Estimates from a network trained on simulations (not first-principles results).

We ran ML-r²SCAN+rVV10 with HSE06 band edges on the monolayer BiOBr/1T-TaSe2 interface (remark: this method failed a lab check) and found that its electron barrier height is 0.17 eV.